Machine-learning estimates for materials that may not exist (not calculations):

Calculations on N20O7Zr24 (P-31m, no. 162) with ML-r2SCAN yield a predicted energy gap of 0.00 eV.

Calculations on O4Pr2Pt (Cmce, no. 64) with ML-HSE06 (remark: 4f levels left out) yield a predicted energy gap of 1.74 eV.

Calculations on the (001) surface of SeO2 (P212121) (from the bulk band edges) with ML-HSE06 yield an ionization potential of 8.46 eV.

With ML-HSE06, we obtain for Br6Cs2ScV (R-3, no. 148) a predicted energy gap of 2.61 eV.

With ML-r2SCAN with HSE06 band edges, we obtain for YIr2/Si (110), with interfacial H (remark: this method failed a lab check) an n-type SBH of 0.54 eV.

With ML-r2SCAN, we obtain for Ba2SrTe3 (Immm, no. 71) an electron effective mass m* of 0.37 m₀.

Calculations on ZrPt3/ZnTe (001) with ML-r2SCAN with HSE06 band edges (remark: this method failed a lab check) yield an n-type SBH of 1.31 eV.

Calculations on an As_Cr center in Cr7O25 (P1, no. 1) with ML-HSE06 (remark: further charges may be stable) yield a charge-state transition level (0/+) referenced to the VBM of 0.91 eV.

With ML-r2SCANh, we obtain for NdTlO2 (Fm-3c) a static relative permittivity of 31.4.

Calculations on a CuGe3Ni4Y2(102) slab (P-4m2, no. 115) with ML-r2SCAN yield a vacuum work function of 3.99 eV.

With ML-r2SCAN+U, we obtain for a C2CeCuNi4O11Rb(111) slab (C2/c, no. 15) an ionization potential of 4.32 eV.

Calculations on BaCu2O9Si3 (P-1, no. 2) with ML-r2SCAN+rVV10 yield a B0 of 79 GPa.

With ML-r2SCAN+rVV10, we obtain for ScAl3N4 (010) (Cm) [wurtzite (11-20)] with a ZnSnAs2 (110) (I-42d) overlayer (remark: this method failed a lab check) a work of interfacial separation of 1.02 J/m2.

Calculations on Y11TcF36 (P1) with ML-r2SCAN yield a heat of formation of -3.92 eV/atom.

Calculations on amorphous Ge31S57Te12 with ML-r2SCAN (remark: a learned potential made the glass) yield a DC dielectric constant of 7.6.

With ML-r2SCAN+rVV10 with HSE06 band edges, we obtain for P63/mcm Y5Si3(0001) on Pm-3m Ca3SnO(100) (remark: this method failed a lab check) an n-type SBH of 0.58 eV.